Machine-learning estimates, not calculations

[ML-estimated r²SCAN+rVV10] hexagonal Sr (0001) with a rhombohedral Ni₃Se₂ (11-20) overlayer: work per unit area to separate the interface into two free surfaces = 2.05 J/m²
[ML-estimated r²SCAN+rVV10] P6/mmm TiB2(0001) on P63/mmc MgMoN2(0001) (remark: this method failed a lab check: work of separation): work per unit area to separate the interface into two free surfaces = 3.1 J/m²
[ML-estimated r²SCAN+rVV10] half-Heusler YNiSb (110) with a hexagonal LiO (10-12) overlayer: work per unit area to separate the interface into two free surfaces = 3.82 J/m²
[ML-estimated r²SCAN+rVV10] orthorhombic BaPd (010) with a bcc K (110) overlayer: work per unit area to separate the interface into two free surfaces = 0.39 J/m²
[ML-estimated r²SCAN+rVV10] Zr-terminated CaZrO₃ (010)–Hf (0001) interface (remark: this method failed a lab check: a work of adhesion's change between two substrates): reversible work per unit area to separate the interface into two free surfaces = 2.18 J/m²
[ML-estimated r²SCAN+rVV10] tetragonal Ba₂Nb₅O₉ (001) with a hexagonal Ru (10-10) overlayer: work per unit area to separate the interface into two free surfaces = 2.65 J/m²
[ML-estimated r²SCAN+rVV10] orthorhombic NiFe₂O₄ (100) [spinel (110)] with a cubic SrZrO₃ (110) overlayer: work per unit area to separate the interface into two free surfaces = 3.18 J/m²
[ML-estimated r²SCAN+rVV10] tetragonal Hf₃Ge₂ (100) with an orthorhombic HfSi (210) overlayer: work per unit area to separate the interface into two free surfaces = 2.85 J/m²
[ML-estimated r²SCAN+rVV10] Fm-3m Cu(100) on I4/mmm TiH2(112): work per unit area to separate the interface into two free surfaces = 2.26 J/m²
[ML-estimated r²SCAN+rVV10] rhombohedral Sb₂Te₃ (0001) with a hexagonal GaS (0001) overlayer: work per unit area to separate the interface into two free surfaces = 0.21 J/m²
[ML-estimated r²SCAN+rVV10] Fd-3m HfW2(111) on P63/m PrBr3(10-10) (remark: this method failed a lab check: work of separation): work per unit area to separate the interface into two free surfaces = 0.98 J/m²
[ML-estimated r²SCAN+rVV10] cubic BP (111)B with a cubic CoSi₂ (111) overlayer (remark: this method failed a lab check: work of separation): work per unit area to separate the interface into two free surfaces = 2.33 J/m²
[ML-estimated r²SCAN+rVV10] P-62m Pd2Si(10-10) on I41/amd YVO4(100) (remark: this method failed a lab check: work of separation): work per unit area to separate the interface into two free surfaces = 0.96 J/m²
[ML-estimated r²SCAN+rVV10] Pm-3m LaZn(100) on Fm-3m AgCl(100) (remark: this method failed a lab check: work of separation): work per unit area to separate the interface into two free surfaces = 1.96 J/m²
[ML-estimated r²SCAN+rVV10] hexagonal BN (0001) with an orthorhombic NiSi (011) overlayer (remark: this method failed a lab check: work of separation): work per unit area to separate the interface into two free surfaces = 0.38 J/m²
[ML-estimated r²SCAN+rVV10] hexagonal LiO (0001) with a cubic SrO (100) overlayer: work per unit area to separate the interface into two free surfaces = 1.15 J/m²
[ML-estimated r²SCAN+rVV10] hexagonal ScAl₃C₃ (10-10) with an orthorhombic InGaN₂ (010) [wurtzite (10-10)] overlayer: work per unit area to separate the interface into two free surfaces = 1.87 J/m²
[ML-estimated r²SCAN+rVV10] hexagonal SrIn₂P₂ (0001) with a rhombohedral MoS₂ (0001) overlayer: work per unit area to separate the interface into two free surfaces = 0.62 J/m²
[ML-estimated r²SCAN+rVV10] Cmcm ZrGe2(001) on I-42d AgAlS2(110) (remark: this method failed a lab check: work of separation): work per unit area to separate the interface into two free surfaces = 0.92 J/m²
[ML-estimated r²SCAN+rVV10] P63/mmc PtSn(10-11) on P63/mmc Hf2S(10-10): work per unit area to separate the interface into two free surfaces = 2.67 J/m²
[ML-estimated r²SCAN+rVV10] Mo₂C (111)–La (001) interface (remark: this method has passed no lab check, and failed one on pairs that react): reversible work per unit area to separate the interface into two free surfaces = 3.08 J/m²
[ML-estimated r²SCAN+rVV10] cubic K₂Pt (111) with a trigonal MgCl₂ (0001) overlayer: work per unit area to separate the interface into two free surfaces = 0.18 J/m²
[ML-estimated r²SCAN+rVV10] cubic BaSnO₃ (100) with an orthorhombic Ag₂SO₄ (011) overlayer: work per unit area to separate the interface into two free surfaces = 1.27 J/m²
[ML-estimated r²SCAN+rVV10] F-43m GaP(100) on Pnma Ba3GeO(010): work per unit area to separate the interface into two free surfaces = 1.36 J/m²